* monoclinic K$_{3}$SeF$_{7}$ (Cm, #8): ML-r2SCAN hole effective mass m$_{h}$* 16 m₀
* amorphous Mg72Nb28 oxynitride with 39% N: ML-r2SCAN (remark: a learned potential made the glass) ε(0) 16